At the ML-DFT-r2SCAN level, Y3Ag4Ga2 (C2/m) shows a daylight through a 10 nm film of 42.2 %.